Estimated by a model fitted to DFT

Formula; Method; Remark; Work per unit area to separate the interface into two free surfaces [J/m^2]
Im-3m Nb(110) on Pnnm OsP2(101); estimated r2SCAN+rVV10; this method failed a lab check: work of separation; 4.39
Fd-3m LuIr2(110) on P2/c Lu2WO6(001); estimated r2SCAN+rVV10; this method failed a lab check: work of separation; 2.68